Neural-network predictions for known or invented materials (not simulated directly)

[ML-DFT-r2SCAN] crystalline RuTi/a-HfSiO₄ interface, interfacial oxygen 7 nm⁻² (remark: a learned potential made the glass; this method failed a lab check): gate electrode EWF = 4.49 eV
[ML-r2SCAN+rVV10] tetragonal KLi₃Sc₆Te₁₂Au₄S (space group I-4), v_Au⁰ center, gold-rich environment: defect formation energy = 0.37 eV
[ML-r2SCAN+rVV10] trigonal ZnPb₃S₄ (space group P3): electron effective mass = 0.45 m_e
[ML-DFT-r2SCAN] tetragonal HfAgZn₄ (space group P4/mmm): predicted band gap Eg = 0.00 eV
[ML-DFT-r2SCAN] tetragonal Ti₄MnCo₃ (space group P4/mmm): plasma frequency ωp = 3.73 eV
[ML-r2SCAN with HSE06's shift] Hf₀.₂₂Si₀.₀₈As₀.₄₉Se₀.₂₁ glass (remark: a learned potential made the glass; this method failed a lab check): predicted optical gap E_opt from Tauc extrapolation = 1.68 eV
[ML-r2SCAN+rVV10 with HSE06 band edges] Pmmn Cu3Sn(100) on R-3c AlF3(10-11) (remark: this method failed a lab check): n-type Schottky barrier = 2.93 eV
[ML-r2SCAN+U] monoclinic Cd₅Co₂Pb₅O₁₂ (space group C2/m), (10-1) face, from the bulk band edges: VBM depth below vacuum = 4.51 eV
[ML-r2SCAN+rVV10 and HSE06] orthorhombic KCdBSe₃ (space group Pmna): total (electronic + ionic) dielectric constant = 8.1
[an ML model of a dielectric-dependent hybrid + spin-orbit coupling] β-AlIn0.25Ga0.75O3/β-Al1.25In0.5Ga0.25O3 on β-Ga2O3(−201) (remark: this method failed a lab check): valence band offset Ev(first layer) − Ev(second layer) = -0.17 eV
[ML-r2SCAN+rVV10] Rh(001) on HfC(001) (rock salt structure) (remark: this method failed a lab check): reversible work per unit area to separate the interface into two free surfaces = 3.80 J/m^2
[ML-r2SCAN+rVV10] monolayer MoS2 on Sb(0001): rigid work of separation = 0.26 J/m^2
[ML-DFT-r2SCAN] orthorhombic K₂SrSb (space group Pbcm): formation energy from the elements = -0.61 eV atom⁻¹
[ML-DFT-r2SCAN] orthorhombic silicon carbide (space group Pnnm), (100) face: VBM depth below vacuum = 5.59 eV
[ML-DFT-r2SCAN] Ca3MgZn8 (space group R3m), neutral Ca vacancy, Ca-rich: defect formation energy = 1.57 eV
[ML-DFT-HSE06] Ca3(BS3)2 (space group R-3c): high-frequency dielectric constant = 4.30
[ML-DFT-r2SCAN] Au3Cr on amorphous HfSiO4 (remark: a learned potential made the glass): unrelaxed work of adhesion = 0.70 J/m^2
[ML-r2SCAN with hybrid band edges] a-Ga₀.₇Si₀.₃O₁.₆₅/1L WS₂ (remark: a learned potential made the glass; this method failed a lab check): conduction-band offset ΔEc (insulator relative to the semiconductor) = 0.30 eV
[ML-r2SCAN+rVV10] monoclinic CsSeS₃ (space group C2): shear modulus = 6.8 GPa
[ML-r2SCAN+rVV10] Hg2PoSe (space group Pmmn): shear modulus = 9.4 GPa
[ML-DFT-r2SCAN] Y3Zr9Te12S5 (space group P-6c2) (remark: without LO-TO splitting): ω_max(Γ) = 328 cm^-1
[ML-r2SCAN+rVV10, without spin-orbit coupling, over all directions] Ac3NiSiSe7 (space group P63): electron effective mass = 4.2 m_e
[ML-r2SCAN, without spin-orbit coupling, over all directions] Ni3Ga2Ge3O12 (space group I41/acd): electron effective mass = 0.33 m_e
[ML-r2SCAN with HSE06's shift] Ga₀.₁₉Ge₀.₃₆Se₀.₄₅ glass (remark: a learned potential made the glass; this method failed a lab check): predicted optical gap E_opt from Tauc extrapolation = 0.83 eV